* Cs<sub>2</sub>MnF<sub>4</sub> (cesium tetrafluoromanganate(II)) (Pnma): ML-r2SCAN and r2SCAN+rVV10 electronic permittivity 2.29
* Ba<sub>3</sub>Sm<sub>4</sub>O<sub>9</sub> (R3): ML-DFT (r2SCAN) electronic permittivity by r2SCAN 4.01
* Zr<sub>2</sub>Cd<sub>4</sub>Te<sub>3</sub>SeS<sub>4</sub> (P2): ML-r2SCAN and r2SCAN+rVV10 electronic permittivity 7.49
* BeCoAg<sub>2</sub>F<sub>8</sub> (Pbca): ML-hybrid DFT (HSE06) electronic permittivity 3.57
* K3Ac2BiSe6 (C2/m): ML-hybrid DFT (HSE06) electronic permittivity 5.38
* NaAcOTe (P4/nmm): ML-DFT (r2SCAN) electronic permittivity 5.07
* Ca<sub>3</sub>Ga<sub>4</sub>P<sub>9</sub>N<sub>21</sub> (P6<sub>3</sub>/m): ML-DFT (r2SCAN) electronic permittivity 4.37
* BeLa<sub>2</sub>O<sub>4</sub> (Pnma): ML-hybrid DFT (HSE06) electronic permittivity 3.79
* LiCaVO<sub>4</sub> (P2<sub>1</sub>/m): ML-DFT (r2SCAN) electronic permittivity by r2SCAN 3.23
* MgBi2O4 (C2/c): ML-DFT (r2SCAN) electronic permittivity 4.77
* Na<sub>4</sub>Os<sub>2</sub>S<sub>7</sub>O (P-1): ML-DFT (r2SCAN) electronic permittivity by r2SCAN 5.48
* MgPdO<sub>3</sub> (P6<sub>3</sub>mc): ML-hybrid DFT (HSE06) electronic permittivity 5.67
* RbTaCl<sub>6</sub> (C2/c): ML-DFT (r2SCAN) electronic permittivity by r2SCAN 3.27
* CaZrO<sub>3</sub> (calcium zirconate) (P2<sub>1</sub>/c): ML-DFT (r2SCAN) electronic permittivity 4.13
* KNbO<sub>2</sub>F<sub>2</sub> (Pc): ML-DFT (r2SCAN) electronic permittivity 3.25
* BaF<sub>2</sub> (barium fluoride) (Pnma): ML-r2SCAN and r2SCAN+rVV10 electronic permittivity 2.47
* Ca<sub>3</sub>Hf<sub>2</sub>Sb<sub>4</sub>O<sub>13</sub> (P2<sub>1</sub>): ML-hybrid DFT (HSE06) electronic permittivity 3.95
* Ba<sub>3</sub>CeTh<sub>2</sub>P<sub>6</sub> (C2/m): ML-r2SCAN and r2SCAN+rVV10 electronic permittivity 12.7
* CdLi<sub>2</sub>F<sub>8</sub> (I422): ML-hybrid DFT (HSE06) electronic permittivity 2.46
* MgCN<sub>4</sub>H<sub>4</sub> (P-1): ML-r2SCAN and r2SCAN+rVV10 electronic permittivity 2.75
* Ba<sub>2</sub>ZnHfO<sub>5</sub> (Ima2): ML-r2SCAN+U electronic permittivity 4.04
* P<sub>4</sub>BN<sub>5</sub> (P-4m2): ML-DFT (r2SCAN) electronic permittivity by r2SCAN 5.54
* Sr<sub>2</sub>MgSeS<sub>2</sub> (P2<sub>1</sub>/c): ML-DFT (r2SCAN) electronic permittivity by r2SCAN 4.43
* GaIrO<sub>4</sub> (P2<sub>1</sub>/c): ML-hybrid DFT (HSE06) electronic permittivity 10.7
* Ba<sub>2</sub>Ag(PO<sub>4</sub>)<sub>2</sub> (C2/m): ML-hybrid DFT (HSE06) electronic permittivity 3.05
* LaAlF6 (R-3): ML-hybrid DFT (HSE06) electronic permittivity 2.12
* LiHC2O2 (P-1): ML-hybrid DFT (HSE06) electronic permittivity 2.53
* Ba<sub>2</sub>Co(OK)<sub>6</sub> (P2<sub>1</sub>/c): ML-r2SCAN+U and HSE06 electronic permittivity 3.07
* C7H5FN2S (P21/c): ML-hybrid DFT (HSE06) electronic permittivity 3.04
* Zn<sub>3</sub>TeSe<sub>2</sub> (Cc): ML-DFT (r2SCAN) electronic permittivity by r2SCAN 6.96
* HgTeSe<sub>2</sub> (C2/m): ML-hybrid DFT (HSE06) electronic permittivity 16.5
* Lu<sub>2</sub>TiO<sub>5</sub> (P2<sub>1</sub>/c): ML-DFT (r2SCAN) electronic permittivity 4.11